Learned estimates of DFT results for possibly hypothetical materials (not simulated directly):

* Na8Si3GeH24 [Fm-3m, no. 225]: ML-HSE06 with spin-orbit coupling estimated band gap 3.31 eV
* Na2MgInF7 [Pnma]: ML-hybrid DFT (HSE06) estimated band gap 7.28 eV
* K4Tl3CoO8 [R-3m, no. 166]: ML-hybrid DFT (HSE06) estimated band gap 2.16 eV
* GaOCl [P-3m1]: ML-hybrid DFT (HSE06) estimated band gap 4.68 eV
* BaSn3Te4 [Cm, no. 8]: an ML model of an optimally tuned hybrid with spin-orbit coupling estimated band gap 0.76 eV
* AgDy(HPO4)2 [P21/c]: ML-hybrid DFT (HSE06) (remark: 4f levels left out) estimated band gap 5.08 eV
* Rb2AuF5 [P-1]: ML-hybrid DFT (HSE06) estimated band gap 3.93 eV
* Fr2MnCl4 [I4/mmm, no. 139]: ML-hybrid DFT (HSE06) estimated band gap 5.22 eV
* Sr4SiTeS [I212121, no. 24]: ML-hybrid DFT (HSE06) estimated band gap 1.29 eV
* Sr2NbVO7 [R-3m]: ML-hybrid DFT (HSE06) estimated band gap 3.52 eV
* ZnZrO3 [P63/mmc]: ML-DD-r2SCANH with spin-orbit coupling estimated band gap 5.08 eV
* Sn2P2S6 [C2/m, no. 12]: ML-hybrid DFT (HSE06) estimated band gap 1.81 eV